Sr-Fe-Sn compound Sr4FeSn3 (Pmm2, orthorhombic); ML-DFT (r2SCAN); root mean square (RMS) electron velocity on the Fermi surface: 2.73 ×10⁵ m/s
Sr5AlAg3Rh6C6 (P-6m2); ML-DFT (r2SCAN); root mean square (RMS) electron velocity on the Fermi surface: 4.63 ×10⁵ m/s